Compound & Theory & Remark & E [GPa] \\
\hline
amorphous 36.1In$_2$O$_3$–34TeO$_2$–29.9WO$_3$ (mol%) & ML-r2SCAN+rVV10 & a learned potential made the glass & 67 \\
a-Si$_{83}$H$_{10}$O$_7$ (mass density 2.380 g cm⁻³) & ML-r2SCAN+rVV10 & a learned potential made the glass & 109 \\
amorphous Si85Zr15 oxynitride with 66% N & ML-r2SCAN+rVV10 & a learned potential made the glass & 178 \\
a-Zr$_{36}$B$_{47}$Fe$_{17}$ & ML-DFT-r2SCAN & a learned potential made the glass; the modulus is about 15% above a fully relaxed glass's & 180 \\
amorphous 49Ga$_2$O$_3$–23Al$_2$O$_3$–20Ta$_2$O$_5$–8P$_2$O$_5$ (mol%) & ML-r2SCAN+rVV10 & a learned potential made the glass & 99 \\
amorphous Fe90Mg10 oxynitride with 49% N & ML-r2SCAN+rVV10 & a learned potential made the glass & 119 \\
amorphous Co49Ca29Mo22 & ML-DFT-r2SCAN & a learned potential made the glass; the modulus is about 15% above a fully relaxed glass's & 56 \\
amorphous Zn47Se26Te27 & ML-r2SCAN+rVV10 & a learned potential made the glass & 38.6 \\
amorphous Fe83Hf12Ta5 & ML-DFT-r2SCAN & a learned potential made the glass; the modulus is about 15% above a fully relaxed glass's & 137 \\
amorphous Mo82Al18 oxynitride with 81% N & ML-r2SCAN+rVV10 & a learned potential made the glass & 158 \\
a-Ge$_{29}$Si$_{16}$Sb$_{12}$Te$_{43}$ & ML-r2SCAN+rVV10 & a learned potential made the glass & 30.0 \\
amorphous 46.5ZrO$_2$–28.1SiO$_2$–17.3TiO$_2$–8.1P$_2$O$_5$ (mol%) & ML-r2SCAN+rVV10 & a learned potential made the glass & 89 \\
amorphous Co58Sr42 oxide & ML-r2SCAN+rVV10 & a learned potential made the glass & 61 \\
a-Ga$_{32}$Se$_{68}$ & ML-r2SCAN+rVV10 & a learned potential made the glass & 26.9 \\
a-Hf$_{0.93}$Zr$_{0.07}$O$_{0.8}$N$_{0.8}$ & ML-r2SCAN+rVV10 & a learned potential made the glass & 166 \\
amorphous Co38Si30Zr11Hf21 & ML-DFT-r2SCAN & a learned potential made the glass; the modulus is about 15% above a fully relaxed glass's & 159 \\
a-Al$_{0.57}$W$_{0.43}$O$_{1.958}$N$_{0.125}$ & ML-r2SCAN+rVV10 & a learned potential made the glass & 78 \\
amorphous Nb54Ta46 oxide & ML-r2SCAN+rVV10 & a learned potential made the glass & 75 \\
amorphous C60Mg25N15 at 3.075 g/cm³ & ML-r2SCAN+rVV10 & a learned potential made the glass & 374 \\
Zr$_{51}$Ti$_{29}$W$_{14}$Si$_6$ metallic glass & ML-DFT-r2SCAN & a learned potential made the glass; the modulus is about 15% above a fully relaxed glass's & 85 \\
amorphous 93.6HfO$_2$–6.4Ta$_2$O$_5$ (mol%) & ML-r2SCAN+rVV10 & a learned potential made the glass & 146 \\
amorphous Fe89Lu11 & ML-DFT-r2SCAN & a learned potential made the glass; the modulus is about 15% above a fully relaxed glass's & 122 \\
amorphous 98SiO$_2$–2Y$_2$O$_3$ (mol%) & ML-r2SCAN+rVV10 & a learned potential made the glass & 68 \\
amorphous 58SnO$_2$–33WO$_3$–9SiO$_2$ (mol%) & ML-r2SCAN+rVV10 & a learned potential made the glass & 77 \\
amorphous Nb55Zr45 oxide & ML-r2SCAN+rVV10 & a learned potential made the glass & 98 \\
a-Ta$_{56}$N$_{20}$Hf$_{12}$C$_{12}$ (mass density 2.865 g cm⁻³) & ML-r2SCAN+rVV10 & a learned potential made the glass & 292 \\
amorphous Cr33B31N24Si12 at 2.765 g/cm³ & ML-r2SCAN+rVV10 & a learned potential made the glass & 292 \\
a-As$_{24}$P$_{15}$S$_{61}$ & ML-r2SCAN+rVV10 & a learned potential made the glass & 14.1 \\
a-Te$_{14}$Ge$_{12}$S$_{74}$ & ML-r2SCAN+rVV10 & a learned potential made the glass & 12.6 \\
amorphous Co74Hf18Zr8 & ML-DFT-r2SCAN & a learned potential made the glass; the modulus is about 15% above a fully relaxed glass's & 135 \\
amorphous B71Li19N10 oxide & ML-r2SCAN+rVV10 & a learned potential made the glass & 44.2 \\
amorphous 68ZnO–32SiO$_2$ (mol%) & ML-r2SCAN+rVV10 & a learned potential made the glass & 81 \\